Estimates, from a fitted model

# ML-estimated elastic constant C11 [GPa]; ML-estimated melting point [K]; ML-estimated average volume per atom [Å³]
MnRe<sub>2</sub>NiO<sub>9</sub> = 100 1200 14.32
K<sub>2</sub>SeI<sub>6</sub> = 19 660 39.9
SrAlPd<sub>2</sub> (Fm-3m, no. 225) = 120 1300 20.9
KPd<sub>2</sub>Br<sub>5</sub> = 26 660 29.0
Ce<sub>0.8</sub>Sm<sub>0.2</sub> = 33 890 33.5
Ag<sub>0.99</sub>Au<sub>0.01</sub> = 130 1200 17.05
Mg<sub>2</sub>Ge<sub>0.06</sub>Sn<sub>0.94</sub> = 80 1100 25.7
CeTl<sub>2</sub>Ni<sub>9</sub> = 200 1400 13.86